Surrogate-model predictions

We ran ML-r2SCAN+rVV10 on tetragonal cadmium indium selenide (I4̄, no. 82) (at T = 300 K) and found that its κ_lat without phonon-isotope scattering is 3.7 W m-1 K-1. When single-layer SnSe₂/HfN(100) is calculated with ML-r2SCAN+rVV10 with HSE06 band edges (remark: this method failed a lab check), the Schottky barrier Φ_n is 0.00 eV. We ran ML-r2SCAN+rVV10 on NiAl(110) on MgWO4(−111) (wolframite structure) (remark: this method failed a lab check) and found that its work of separation W_sep is 0.79 J m⁻². We ran ML-r2SCAN with hybrid band edges on the SiGe/amorphous In₀.₆Si₀.₄O₁.₇ interface (remark: a learned potential made the glass; this method failed a lab check) and found that its CBO (In₀.₆Si₀.₄O₁.₇ relative to SiGe) is -0.08 eV. We ran ML-HSE on orthorhombic SiNBr (Pca2₁, no. 29) and found that its predicted band gap is 5.38 eV. We ran ML-r2SCAN+rVV10 on Ta₃SeI₇ (2L) (remark: this method failed a lab check) and found that its ideal work of separation is 0.264 J m⁻². When single-layer GeSe/Cd(101̄0) is calculated with ML-r2SCAN+rVV10, the unrelaxed work of separation W_sep is 0.55 J m⁻². We ran ML-r2SCAN+rVV10 on tetragonal Ni₂SrP₂ (I4/mmm, no. 139) and found that its formation energy is -0.89 eV atom⁻¹. We ran ML-r²SCAN on the (010) facet of triclinic lead pyroarsenate (P1, no. 1) and found that its specific surface energy is 0.35 J m⁻². When the (110) facet of tetragonal Ga₂InRh₃ (P4/mmm, no. 123) is calculated with ML-r²SCAN, the E_vac − E_F is 4.77 eV. We ran ML-r²SCAN on a neutral Mg vacancy in Mg6Co2Cu27Ni (P4/mmm) (Mg-rich) and found that its E_f is 1.65 eV. When hexagonal InNiBi₃O₇ (P6₃, no. 173) is calculated with ML-HSE, the predicted band gap is 3.33 eV. When hexagonal Sn₂Ga₃IrY₃ (P6̄2m, no. 189) is calculated with ML-r²SCAN, the shear modulus of elasticity is 49 GPa. We ran ML-r²SCAN on amorphous Si58Ta31Ti11 oxynitride with 29% N (remark: a learned potential made the glass) and found that its predicted energy gap including band tails is 2.24 eV. When triclinic CaSrAs₂O₇ (P1̄, no. 2) is calculated with ML-r²SCAN, the total (electronic + ionic) dielectric constant is 9.9. We ran ML-r²SCAN on tetragonal In₈AgAu₂ (P4/mmm, no. 123) and found that its incompressibility is 59 GPa. We ran ML-r2SCAN on a learned potential's paths on Sr vacancy migration in rhombohedral SmSr₃AsO₆ (R3̄c, no. 167) (ion charge: 2, path: the easiest) and found that its migration energy is 1.58 eV. When rhombohedral Zn₃Ca₁₆PoS₁₈ (R3c, no. 161) is calculated with ML-r²SCAN (remark: without LO-TO splitting), the ω_max(Γ) is 331 1/cm. When the Zr₅Si₃(101̄0) (P6₃/mcm)/TiAl(101) (P4/mmm) interface is calculated with ML-r2SCAN+rVV10 (remark: this method failed a lab check), the work of separation W_sep is 3.52 J m⁻². When Cl on the O site (Cl(O)) in monoclinic magnesium orthogermanate (C2/m, no. 12) is calculated with ML-r2SCAN with HSE06 band edges (remark: further charges may be stable), the (+1/0) thermodynamic transition level above the valence band edge is 4.49 eV. When amorphous Si50Al35Y15 oxide is calculated with ML-r²SCAN (remark: a learned potential made the glass), the predicted energy gap including band tails is 4.60 eV. When orthorhombic WSn₂Fe₄O₁₃ (I222, no. 23) is calculated with ML-HSE, the predicted band gap is 3.25 eV. We ran ML-r²SCAN on Zr₇₃B₂₇ metallic glass (remark: a learned potential made the glass; the modulus is about 15% above a fully relaxed glass's) and found that its Young's modulus of elasticity is 99 GPa. We ran ML-r²SCAN on the (101) surface of CaMg6Ni6 (Immm) and found that its specific surface energy is 1.25 J m⁻². When the (112) facet of orthorhombic W₃Ta₄Pd (Pmmm, no. 47) is calculated with ML-GGA-PBEsol, the E_vac − E_F is 4.79 eV. When P in Pt at 400 K is calculated with ML-r²SCAN, the grain boundary segregation free energy is -1.49 eV. When the (101̄0) facet of hexagonal Ta₃NiTe₆ (P6₃22, no. 182) is calculated with ML-r²SCAN, the specific surface energy is 0.57 J m⁻². When a GaAs/In₀.₃₇₅Al₀.₄₃₇₅Ga₀.₁₈₇₅P heterostructure, (110) orientation, at the in-plane lattice constant of GaSb is calculated with ML-HSE06+SOC (remark: this method failed a lab check), the CBO (In₀.₃₇₅Al₀.₄₃₇₅Ga₀.₁₈₇₅P relative to GaAs) is 0.56 eV. When a-Ge₃₀Sb₇Se₆₃ is calculated with an ML model of a learned potential, the dens. is 4.32 g/cm^3. When tetragonal Cu₃PtTi₈ (P4/mmm, no. 123) is calculated with ML-r²SCAN, the formation energy is -0.28 eV atom⁻¹. We ran ML-r2SCAN+rVV10 on amorphous La77Ba23 oxide (remark: a learned potential made the glass) and found that its dens. is 5.91 g/cm^3. We ran ML-r2SCAN with HSE06 band edges on Tl on the Mg site (Tl(Mg)) in tetragonal MgSrSbF (P4/nmm, no. 129) (at the chemical potential limit most favorable to the defect) (remark: further charges may be stable) and found that its defect formation enthalpy with the Fermi energy at midgap is 0.70 eV.